Values estimated by a neural network for known or invented materials:

ML-r2SCAN with HSE06 band edges predicts that the Ni_{Zr} defect in BiInNi2Zr2 (I-42d) (at the allowed chemical potentials that minimize its formation energy) (remark: further charges may be stable) has a ΔHf (EF = E_VBM + Eg/2) of 3.07 eV.
ML-r2SCAN+rVV10 with HSE06 band edges gives the N_{Se} defect in ZrBaSe3 (Pnma) (at the allowed chemical potentials that minimize its formation energy) (remark: further charges may be stable) a ΔHf (EF = E_VBM + Eg/2) of 1.61 eV.